Estimated by a model fitted to DFT

{"formula": "monoclinic hafnium(IV) oxide", "sg": "P2₁/c, monoclinic", "case": "Se_O-P_Hf pair", "xc": "surrogate DFT-HSE06", "binding energy (positive if they attract) (between neutral defects) [eV]": 1.43}
{"formula": "alpha-quartz silicon(IV) oxide", "case": "Crᵢ-F_O pair", "xc": "ML-estimated DFT-HSE06", "binding energy (positive if they attract) (F_O(-1) + Cr_i(0) → F_O–Cr_i(-1)) [eV]": 0.97}
{"formula": "4H-SiC", "sg": "P63mc", "case": "interstitial F next to interstitial K", "xc": "ML-predicted DFT-HSE06", "binding energy (positive if they attract) (F_i(+1) + K_i(+1) → F_i–K_i(+2)) [eV]": 0.12}
{"formula": "α-Al2O3", "sg": "R-3c", "case": "Br on O's site next to Fe on Al's site", "xc": "ML-DFT-HSE06", "binding energy (positive if they attract) (Br_O(+1) + Fe_Al(-1) → Br_O–Fe_Al(0)) [eV]": 1.04}
{"formula": "bixbyite yttrium sesquioxide", "case": "Zn_Y-Zn_Y pair", "xc": "ML-estimated DFT-HSE06", "remark": "shallow levels aren't counted", "transition level above valence band (0/-1) [eV]": 1.57}
{"formula": "monoclinic zirconium(IV) oxide", "sg": "P2₁/c, monoclinic", "case": "Oᵢ-Be_Zr pair", "xc": "estimated DFT-HSE06", "remark": "shallow levels aren't counted", "transition level above valence band (+1/0) [eV]": 1.09}
{"formula": "diamond cubic elemental silicon", "sg": "Fd-3m, cubic", "case": "O_Si-As_Si pair", "xc": "ML-predicted DFT-HSE06", "binding energy (positive if they attract) (between neutral defects) [eV]": 1.67}
{"formula": "hexagonal La2O3", "sg": "P-3m1", "case": "Ba on La's site next to In on La's site", "xc": "surrogate DFT-HSE06", "binding energy (positive if they attract) (Ba_La(-1) + In_La(-2) → Ba_La–In_La(-3)) [eV]": -0.02}
{"formula": "C", "sg": "Fd-3m", "case": "Ag on C's site next to Ag on C's site", "xc": "ML-DFT-HSE06", "remark": "shallow levels aren't counted", "transition level below conduction band (+1/0) [eV]": 4.6}
{"formula": "wurtzite zinc monoxide", "case": "Teᵢ migration, 2+ charge state", "xc": "ML-predicted DFT-r2SCAN", "migration barrier [eV]": 0.79}
{"formula": "monoclinic ordered Hf₀.₅Zr₀.₅O₂", "sg": "Pc, monoclinic", "case": "Fᵢ-Al_Hf pair, chemically ordered alloy", "xc": "ML-estimated DFT-HSE06", "binding energy (positive if they attract) (Al_Hf(0) + F_i(0) → Al_Hf–F_i(0)) [eV]": 1.48}
{"formula": "wurtzite gallium mononitride", "case": "Cl_N-B_Ga pair", "xc": "surrogate DFT-HSE06", "binding energy (positive if they attract) (B_Ga(0) + Cl_N(0) → B_Ga–Cl_N(0)) [eV]": 1.26}
{"formula": "TiO2", "sg": "I41/amd", "case": "P migration by the interstitial mechanism, anatase, charge -1", "xc": "ML-predicted DFT-r2SCAN", "migration barrier [eV]": 1.45}
{"formula": "beta-gallium sesquioxide", "case": "S_O-P_Ga pair", "xc": "ML-DFT-HSE06", "remark": "shallow levels aren't counted", "transition level above valence band (+4/+2) [eV]": 1.03}
{"formula": "wurtzite aluminium nitride", "sg": "P6₃mc, hexagonal", "case": "Liᵢ-Ti_Al pair", "xc": "ML-DFT-HSE06", "binding energy (positive if they attract) (between neutral defects) [eV]": 1.83}
{"formula": "zinc-blende gallium monoarsenide", "case": "Beᵢ-La_Ga pair", "xc": "ML-estimated DFT-HSE06", "remark": "shallow levels aren't counted", "transition level above valence band (+2/0) [eV]": 1.05}
{"formula": "ordered crystalline indium gallium zinc oxide", "case": "Tiᵢ migration, 2+ charge state", "xc": "surrogate DFT-HSE06", "migration barrier [eV]": 1.11}
{"formula": "zinc-blende boron nitride", "case": "Pdᵢ migration, 1+ charge state", "xc": "ML-DFT-r2SCAN", "migration barrier [eV]": 1.32}
{"formula": "tetragonal hafnium(IV) silicate", "sg": "I4₁/amd, tetragonal", "case": "Sn_Hf-O_Hf pair", "xc": "ML-estimated DFT-HSE06", "remark": "shallow levels aren't counted", "transition level above valence band (-3/-4) [eV]": 5.13}
{"formula": "rutile SnO2", "sg": "P42/mnm", "case": "Hf on Sn's site next to In on Sn's site", "xc": "surrogate DFT-HSE06", "remark": "shallow levels aren't counted", "transition level above valence band (0/-1) [eV]": 0.75}
{"formula": "rhombohedral lanthanum aluminium oxide", "case": "Zr_La-Si_Al pair", "xc": "surrogate DFT-HSE06", "binding energy (positive if they attract) (Si_Al(+1) + Zr_La(+1) → Si_Al–Zr_La(+2)) [eV]": 0.01}
{"formula": "cubic calcium difluoride", "sg": "Fm-3m, cubic", "case": "I_F-Cu_Ca pair", "xc": "estimated DFT-HSE06", "binding energy (positive if they attract) (Cu_Ca(0) + I_F(+1) → Cu_Ca–I_F(+1)) [eV]": 2.15}